# Neural-network predictions for possibly hypothetical materials (not first-principles results)

With ML-DFT-r2SCAN, we obtain for Al2Zn2MgSr [P-3m1] a bulk modulus of 54 GPa. Calculations on the CuI(110) [F-43m]/ZrSiO4(100) [I41/amd] heterojunction with ML-r2SCAN+rVV10 with HSE06 band edges yield a valence offset (film less substrate) of 3.73 eV.